Q: What does ML-r2SCAN give for BaNb2O6 (Pmc21)?
A: The bulk modulus is 113 GPa.

Q: What does ML-r2SCAN give for Ti4CuAl3 (Pmma)?
A: The shear modulus is 66 GPa.

Task: estimate the ML-vdW-DF3-opt2 result for the Zr-Fe-Cu-Pt compound Zr$_4$Fe$_3$Cu$_3$Pt$_4$ (P4/mmm, No. 123).
Answer: formation energy -0.53 eV per atom

Q: What does ML-r²SCAN+rVV10 give for the (105) surface of La3As2Se (Immm)?
A: The work function is 2.78 eV.

Task: estimate the ML-r²SCAN+rVV10 result for the (100) surface of PdV2S6 (C2/m).
Answer: surface energy 0.19 J/m²

Task: estimate the ML-HSE06+SOC result for Cd0.1875Zn0.8125O/Al0.375Ga0.625N on ZnO(10−10) (remark: this method failed a lab check).
Answer: electron barrier from the first layer into the second 1.07 eV

Q: What does ML-r²SCAN+rVV10 with HSE06 band edges give for F-43m ZnS(110) on Pna21 LiB3O5(100)?
A: The valence offset (film less substrate) is 3.38 eV.

Q: What does ML-r²SCAN+rVV10 give for amorphous Hf68Ga17Zn15 oxide (remark: a learned potential made the glass)?
A: The Young's modulus is 136 GPa.

Q: What does ML-HSE06 with spin-orbit coupling where it matters, averaged at 300 K give for GeFBr (R$\bar{3}$m, No. 166)?
A: The mean hole mass in HSE06 is 1.48 mₑ.

Q: What does ML-r2SCAN give for a LaCu$_2$ contact to CdSe (000$\bar{1}$)?
A: The interface energy is -1.75 J/m².

Q: What does ML-r²SCAN with hybrid band edges give for Y$_{0.6}$P$_{0.4}$O$_{1.9}$ on GaN (remark: a learned potential made the glass; this method failed a lab check)?
A: The electron barrier is 3.05 eV.

Q: What does ML-r2SCAN give for the Mg$_4$TiGe$_3$O$_{12}$ (10$\bar{1}$0) surface (P6$_3$/mmc, No. 194) (from the bulk band edges)?
A: The ionization energy is 6.97 eV.

Task: estimate the ML model of the study of a defect (r²SCAN, against HSE06's band edges) result for Co on U's site in Na6UO6 (R-3) (remark: further charges may be stable).
Answer: defect's formation energy in mid-gap, under the growth that favours it 2.38 eV

Q: What does ML-HSE06+SOC give for the Si$_{0.3125}$Ge$_{0.6875}$/GaAs$_{0.875}$P$_{0.125}$ heterojunction (substrate: Ge(001)) (remark: this method failed a lab check)?
A: The electron barrier from the first layer into the second is 0.14 eV.

Q: What does ML-r²SCAN with HSE06 band edges give for Mg on Ga's site in Ga4GeO8 (C2/m) (in the growth that favours it most) (remark: further charges may be stable)?
A: The formation energy with Fermi level in mid gap is 0.97 eV.

Q: What does ML-PBEsol give for the (311) surface of ScTaRu2 (Fm-3m)?
A: The work function is 3.55 eV.

Q: What does ML-HSE06+D3 give for dysprosium actinium selenide (DyAcSe$_3$) (F222, No. 22) (remark: 4f levels left out)?
A: The predicted band gap is 2.17 eV.

Task: estimate the ML-r²SCAN+rVV10 result for amorphous Ge28Sn14Te34Se24 (remark: a learned potential made the glass).
Answer: Young's modulus 24.5 GPa

Q: What does ML-r²SCAN+rVV10 give for the LiBaAgSiS$_4$ (02$\bar{2}$1) surface (P3, No. 143)?
A: The ionization energy is 5.00 eV.

Task: estimate the ML-PBEsol result for CaFeCoGe2 (I-4m2, No. 119).
Answer: phonon-limited resistivity at 300 K 38.7 μΩ cm

Q: What does ML-r²SCAN+rVV10 give for amorphous Si92N8 oxynitride with 17% N (remark: a learned potential made the glass)?
A: The Young's modulus is 95 GPa.

Task: estimate the ML-r2SCAN result for the (010) surface plane of Ca-Ag-Al compound Ca$_6$Ag$_2$Al (Immm, No. 71).
Answer: work function 2.77 eV

Task: estimate the ML-r2SCAN result for the (014) surface plane of potassium tantalum oxide (KTa$_3$O$_8$) (P2$_1$/c, No. 14).
Answer: surface energy 0.87 J/m²

Q: What does ML-r2SCAN give for Zr3Bi10Se2S16 (C2/m)?
A: The formation energy is -0.75 eV per atom.